Properties predicted by machine learning for materials that may not exist

RaMo3B4O12 in C2
functional: ML-r²SCAN+U
remark: without LO-TO splitting
maximum zone-center phonon frequency (no LO-TO splitting): 1354 cm⁻¹

Cr2AgO6 in Pcca
functional: ML-r²SCAN+U
remark: without LO-TO splitting
maximum zone-center phonon frequency (no LO-TO splitting): 996 cm⁻¹

InSbSe3 in Pnma
functional: ML-r²SCAN+rVV10
remark: without LO-TO splitting
maximum zone-center phonon frequency (no LO-TO splitting): 223 cm⁻¹

V3Bi11O24 in P1
functional: ML-HSE06
remark: without LO-TO splitting
maximum zone-center phonon frequency (no LO-TO splitting): 931 cm⁻¹

Li6Er(BO3)3 in P21/c
functional: ML-r2SCAN
remark: without LO-TO splitting
maximum zone-center phonon frequency (no LO-TO splitting): 1379 cm⁻¹

AlZnON in P4mm
functional: ML-r2SCAN
remark: without LO-TO splitting
maximum zone-center phonon frequency (no LO-TO splitting): 776 cm⁻¹

CuGa2O4 (copper(II) gallate) in I41/amd
functional: ML-r²SCAN+U
remark: without LO-TO splitting
maximum zone-center phonon frequency (no LO-TO splitting): 694 cm⁻¹

Mg16MnCdCo2O22 in Cmcm
functional: ML-r²SCAN+U
remark: without LO-TO splitting
maximum zone-center phonon frequency (no LO-TO splitting): 660 cm⁻¹

Ga7S10 in R32
functional: ML-r2SCAN
remark: without LO-TO splitting
maximum zone-center phonon frequency (no LO-TO splitting): 423 cm⁻¹

NiCr2TiO6 in R3
functional: ML-r²SCAN+U
remark: without LO-TO splitting
maximum zone-center phonon frequency (no LO-TO splitting): 692 cm⁻¹

ZnNd2Si3 in P6/mmm
functional: ML-r2SCAN
remark: without LO-TO splitting
maximum zone-center phonon frequency (no LO-TO splitting): 439 cm⁻¹

KCaCdYS4 in Pc
functional: ML-r2SCAN
remark: without LO-TO splitting
maximum zone-center phonon frequency (no LO-TO splitting): 313 cm⁻¹

V2MnCs2O6Br2 in Cmm2
functional: ML-r²SCAN+U
remark: without LO-TO splitting
maximum zone-center phonon frequency (no LO-TO splitting): 992 cm⁻¹

BaCa5F22As2 in C2221
functional: ML-r2SCAN
remark: without LO-TO splitting
maximum zone-center phonon frequency (no LO-TO splitting): 696 cm⁻¹

CuSrBaGe in R3m
functional: ML-r2SCAN
remark: without LO-TO splitting
maximum zone-center phonon frequency (no LO-TO splitting): 190 cm⁻¹

Ba2HoNbO6 (barium holmium niobate) in I4/m
functional: ML-r2SCAN
remark: without LO-TO splitting
maximum zone-center phonon frequency (no LO-TO splitting): 805 cm⁻¹